Surrogate-model predictions

When I4/mmm Hf3Te2(001) deposited on Fd-3m ZrMo2(100) is calculated with ML-predicted r2SCAN+rVV10, the work of interfacial separation is 2.03 J/m^2.
We ran ML-predicted r2SCAN+rVV10 on P21/m ZrTe3(10-1) deposited on Fd-3m LaRu2(100) and found that its work of interfacial separation is 2.59 J/m^2.
We ran ML-predicted r2SCAN+rVV10 on P63/mmc Tm(10-10) deposited on Fm-3m LaMg3(111) and found that its work of interfacial separation is 1.84 J/m^2.
We ran ML-predicted r2SCAN+rVV10 on P42/mnm MgF2(100) deposited on P63/mmc GaS(0001) and found that its work of interfacial separation is 0.24 J/m^2.
When P-6m2 WC(10-11) on P63/mmc TiSe(10-10) is calculated with ML-predicted r2SCAN+rVV10, the work of interfacial separation is 2.71 J/m^2.
When P4/nmm LaOF(001) on P63/mmc YSF(0001) is calculated with ML-predicted r2SCAN+rVV10, the work of interfacial separation is 1.49 J/m^2.
When P63/mmc LiO(11-20) on Pm-3m RbCaF3(110) is calculated with ML-predicted r2SCAN+rVV10, the work of interfacial separation is 1.07 J/m^2.
We ran ML-predicted r2SCAN+rVV10 on Pm-3m YPd3(100) on Pm-3m FeRh(110) and found that its work of interfacial separation is 3.55 J/m^2.
We ran ML-predicted r2SCAN+rVV10 on C2/m Ni3Sn4(001) deposited on I-43d Y2C3(110) and found that its work of interfacial separation is 2.17 J/m^2.
We ran ML-predicted r2SCAN+rVV10 on Pm-3m ScPd3(110) deposited on P63/mmc Re(10-11) and found that its work of interfacial separation is 4.19 J/m^2.
When Im-3m K(110) on P63/mmc VP(10-10) is calculated with ML-predicted r2SCAN+rVV10, the work of interfacial separation is 0.98 J/m^2.
We ran ML-predicted r2SCAN+rVV10 on P6/mmm SrAg5(0001) deposited on R-3m Y2C(0001) and found that its work of interfacial separation is 2.22 J/m^2.
When I4/mcm Hf2Ge(112) deposited on Fm-3m Co2MnSi(111) is calculated with ML-predicted r2SCAN+rVV10, the work of interfacial separation is 4.18 J/m^2.
We ran ML-predicted r2SCAN+rVV10 on Pd(001) on a Li2CO3(001) substrate (remark: this method failed a lab check: a work of adhesion's change between two substrates) and found that its work of separation (WoS) is 0.55 J/m^2.
When P6/mmm YSi2(10-11) deposited on I4/mcm Ir3Si(001) is calculated with ML-predicted r2SCAN+rVV10, the work of interfacial separation is 4.42 J/m^2.
When Re(0001) on a Ta2B(101) substrate is calculated with ML-predicted r2SCAN+rVV10 (remark: this method has passed no lab check, and failed one on pairs that react), the work of separation (WoS) is 5.08 J/m^2.